Machine-learning estimates, not calculations

Li(110) coating on β-gallia-type Ga₂O₃(100) | ML-r²SCAN+rVV10 (remark: this method failed a lab check: a work of adhesion's change between two substrates) | work of separation 1.5 J/m²
C2/m Ni₃Sn₄(20-1) covered by Cmcm TaB(001) | ML-r²SCAN+rVV10 | work of separation 3.3 J/m²